Machine-learning estimates for possibly hypothetical materials (not first-principles results)

crystal  symmetry  theory  distance to the next conduction band of its spin [eV]
PbRuBr5  No. 15  ML-DFT (r2SCAN)  0.14
C6H18FeHgO4Sb2Se5  P-1  ML-r2SCAN+rVV10  0.11
La3GdO4Cl4  No. 99  ML-DFT (r2SCAN)  0.03
Pa3Fe2CoS6O24  P-1  ML-r2SCAN+U  0.03
FeB7As8O32  No. 3  ML-r2SCAN+U  0.01
MgZn2FeTc2F15  No. 2  ML-r2SCAN+U  0.05
Cs4ScMn2In2Cl18  No. 24  ML-r2SCAN+U  1.55
GdH25C19N4O14  No. 9  ML-r2SCAN+rVV10  0.03
Ba2Ir(OK)8  No. 14  ML-DFT (r2SCAN)  0.00
SrCr2F6  No. 12  ML-r2SCAN+U  0.11
CsLiCaNiF6  No. 166  ML-r2SCAN+U  0.01
Ni2RhSbO6  R3  ML-r2SCAN+U  0.31
FrNpSe2  No. 194  ML-r2SCAN+rVV10  0.18
Na6Hf2UTl3F18  No. 2  ML-r2SCAN+U  0.36
CePdF6  P-31c  ML-DFT (r2SCAN)  0.01
Rb2CeMgO4  P2/m  ML-r2SCAN+U  0.03
Sr7CaZr3Ti2Mn3O24  No. 2  ML-r2SCAN+U  0.05
ZnMnCo4O8  No. 216  ML-r2SCAN+U  0.04
HoCrTeO6  No. 163  ML-r2SCAN+U  0.06
CaMn2F6  No. 15  ML-r2SCAN+U  1.45
MnInMoCl6  No. 163  ML-r2SCAN+U  0.00
Li4PdNiO6  No. 1  ML-DFT (r2SCAN)  0.12
SrReF6  Fm-3m  ML-DFT (r2SCAN)  0.05
CaNiP4O12  No. 14  ML-DFT (r2SCAN)  0.00
BaLaFe2Se5  P21/m  ML-r2SCAN+U  0.02
Zn2Fe2OS3  No. 115  ML-DFT (r2SCAN)  0.19
MoSCl  No. 216  ML-DFT (r2SCAN)  0.37
KTlRuF6  No. 149  ML-DFT (r2SCAN)  0.01
C6H18FeCdN4Sb2Ru5  No. 2  ML-r2SCAN+rVV10  0.10
Li3CoRuO5  No. 12  ML-r2SCAN+U  0.08
Zn10Os14WO48  P4/m  ML-DFT (r2SCAN)  0.03